Values estimated by a neural network (not first-principles results)

With ML-r2SCAN+rVV10, we obtain for the K_Te–Te_K double antisite in K$_2$Na$_4$Te$_3$Se$_6$ in Ama2, No. 40 (charge: 0) an energy to exchange two nearby atoms of 1.18 eV. Calculations on the Ni_S–S_Ni double antisite in Dy$_5$NiAgS$_9$ in R-3m, No. 166 (charge: 0) with ML-r²SCAN yield an energy to exchange two nearby atoms of 3.86 eV. Calculations on the Si_Mo–Mo_Si double antisite in MoGaSi in Cmcm, No. 63 (charge: 0) with ML-r²SCAN yield an energy to exchange two nearby atoms of 3.39 eV. Calculations on the O_S–S_O double antisite in Ac$_2$O$_2$(SO$_4$) in C2/c, No. 15 (charge: 0) with ML-r²SCAN yield an energy to exchange two nearby atoms of 11.82 eV. Calculations on the Ni_Cu–Cu_Ni double antisite in Ni$_2$CuC$_2$ in R-3m, No. 166 (charge: 0) with ML-r²SCAN yield an energy to exchange two nearby atoms of 0.79 eV. Calculations on the Ga_Te–Te_Ga double antisite in Ga$_3$Te$_2$S in P-3m1, No. 164 (charge: 0) with ML-r2SCAN+rVV10 yield an energy to exchange two nearby atoms of 2.24 eV. Calculations on the Pd_Li–Li_Pd double antisite in Li$_4$Pd$_2$Sn in P1, No. 1 (charge: 0) with ML-r²SCAN yield an energy to exchange two nearby atoms of 0.93 eV. With ML-r²SCAN, we obtain for Pt and Sn on each other's sites in PtSn in P63/mmc (charge: 0) an energy to exchange two nearby atoms of 3.04 eV. Calculations on the Te_Se–Se_Te double antisite in Mn$_2$TeSe$_3$ in Cm, No. 8 (charge: 0) with ML-r2SCAN+rVV10 yield an energy to exchange two nearby atoms of 0.12 eV. Calculations on Cd and Sn on each other's sites in CdSnAs2 in I-42d (charge: 0) with ML-r²SCAN yield an energy to exchange two nearby atoms of 0.80 eV. With ML-r²SCAN, we obtain for the Nb_C–C_Nb double antisite in Pu$_3$Nb$_9$As$_4$C$_4$ in P4$_2$/mmc, No. 131 (charge: 0) an energy to exchange two nearby atoms of 4.50 eV. With ML-r²SCAN, we obtain for the In_Nb–Nb_In double antisite in Nb$_2$InN in P6$_3$/mmc, No. 194 (charge: 0) an energy to exchange two nearby atoms of 3.19 eV. Calculations on Sc and In on each other's sites in LaScZn2In2 in P3m1 (charge: 0) with ML-r²SCAN yield an energy to exchange two nearby atoms of 1.95 eV. With ML-r²SCAN, we obtain for the Nb_Zn–Zn_Nb double antisite in Nb$_6$Zn$_7$ in R-3m, No. 166 (charge: 0) an energy to exchange two nearby atoms of 1.51 eV. With ML-r²SCAN, we obtain for the Mg_La–La_Mg double antisite in LaMg in Pm-3m, No. 221 (charge: 0) an energy to exchange two nearby atoms of 1.01 eV. Calculations on the Ca_La–La_Ca double antisite in CaLa$_2$O$_4$ in Pnma, No. 62 (charge: 0) with ML-r²SCAN yield an energy to exchange two nearby atoms of 0.52 eV. With ML-r²SCAN, we obtain for the S_Sc–Sc_S double antisite in magnesium scandium sulfide in Cmcm, No. 63 (charge: 0) an energy to exchange two nearby atoms of 5.89 eV. With ML-r2SCAN+rVV10, we obtain for the As_Sb–Sb_As double antisite in Al$_2$SbAs in I-42d, No. 122 (charge: 0) an energy to exchange two nearby atoms of 0.01 eV. Calculations on Cs and U on each other's sites in Cs4SrU3O12 in Im-3m (charge: 0) with ML-r²SCAN yield an energy to exchange two nearby atoms of 5.68 eV. Calculations on Y and Al on each other's sites in Y3AlS6 in Cmc21 (charge: 0) with ML-r²SCAN yield an energy to exchange two nearby atoms of 2.34 eV. Calculations on Zn and Sc on each other's sites in ScZrZn6 in Amm2 (charge: 0) with ML-r²SCAN yield an energy to exchange two nearby atoms of 1.22 eV. With ML-r2SCAN+U, we obtain for the Co_Ge–Ge_Co double antisite in CoGeO$_2$ in R-3m, No. 166 (charge: 0) an energy to exchange two nearby atoms of 1.58 eV. With ML-r²SCAN, we obtain for the C_Cu–Cu_C double antisite in C$_{10}$H$_{12}$CuN$_4$O$_6$ in P-1, No. 2 (charge: 0) an energy to exchange two nearby atoms of 3.13 eV. Calculations on Cu and Zn on each other's sites in CuZn2GaS4 in I-42m (charge: 0) with ML-r²SCAN yield an energy to exchange two nearby atoms of 0.29 eV.